{"formula": "TiN(001) on a BaO(110) substrate", "xc": "ML-r2SCAN+rVV10", "remark": "this method failed a lab check", "reversible work per unit area to separate the interface into two free surfaces [J m-2]": 1.1}
{"formula": "MoS2 monolayer channel with an a-Si0.8P0.2O2.1 dielectric", "xc": "ML-r2SCAN with hybrid band edges", "remark": "a learned potential made the glass; this method failed a lab check", "electron tunneling barrier [eV]": 3.1}
{"formula": "crystalline Nb3MoN4/a-ZrO2 interface, with 2 interfacial O atoms per nm²", "xc": "ML-DFT (r2SCAN)", "remark": "a learned potential made the glass", "unrelaxed interfacial separation energy per unit area [J m-2]": 3.8}
{"formula": "CsSiB3O7", "sg": "Pna21, No. 33", "xc": "ML-DFT (r2SCAN)", "hole effective mass [m_e]": 11}
{"formula": "Ag5IrPt5Au(132) slab", "sg": "Imm2, No. 44", "xc": "ML-RPBE", "RPBE Ead(OH) [eV]": 0.4}
{"formula": "CaSc7In8Te16", "sg": "P-1, No. 2", "xc": "ML-r2SCAN+rVV10", "formation enthalpy [eV per atom]": -1.0}
{"formula": "a-NiAuMg (atomic ratio Ni:Au:Mg = 69:25:6)", "xc": "ML-DFT (r2SCAN)", "remark": "a learned potential made the glass", "formation energy E_f [eV per atom]": 0.1}
{"formula": "InCdAs8(011) slab", "sg": "P-1, No. 2", "xc": "ML-r2SCAN+rVV10", "E_vac − EF [eV]": 4.7}
{"formula": "C7H13N3O5", "sg": "P21, No. 4", "case": "native C interstitial (C_i)", "xc": "ML-r2SCAN with HSE06 band edges", "remark": "further charges may be stable", "(0/-) charge transition level above the VBM [eV]": 3.8}
{"formula": "BL ZnGa2Te4", "xc": "ML-r2SCAN+rVV10", "remark": "this method failed a lab check", "energy per unit area required to separate the layers [J m-2]": 0.28}
{"formula": "YSH", "sg": "P4/nmm, No. 129", "case": "native Y interstitial (Y_i)", "xc": "ML-DD-RSH-CAM", "remark": "further charges may be stable", "(+/0) charge transition level above the VBM [eV]": 2.1}
{"formula": "cubic Si(110) with a cubic NaBr(110) overlayer", "xc": "ML-r2SCAN+rVV10", "remark": "this method failed a lab check", "work per unit area to separate the interface into two free surfaces [J m-2]": 0.5}
{"formula": "SrCaAl2Co8", "sg": "P4/mmm", "xc": "ML-DFT (r2SCAN)", "formation enthalpy [eV per atom]": 0.0}
{"formula": "PdSiPt6", "sg": "P4/mmm, No. 123", "xc": "ML-DFT (r2SCAN)", "plasma frequency ωp [eV]": 5.1}
{"formula": "rhombohedral BaB2O4(11-20)/tetragonal Ca2ZnN2(001) interface", "xc": "ML-r2SCAN+rVV10 with HSE06 band edges", "hole barrier from BaB2O4 into Ca2ZnN2 [eV]": -4.2}
{"formula": "melt-quenched amorphous Si–Ge–Y–B–O (13.2 at.% Si, 12.9 at.% Ge, 4.9 at.% Y, 3.8 at.% B and 65.2 at.% O)", "xc": "ML-DFT (r2SCAN)", "remark": "a learned potential made the glass", "static dielectric constant": 6.4}